Estimated by a model fitted to DFT

P4/nmm HfSiS(001) on P42/mnm RuIn3(101) by ML-predicted r2SCAN+rVV10 (remark: this method failed a lab check: work of separation) → work of separation (WoS) 0.83 J/m²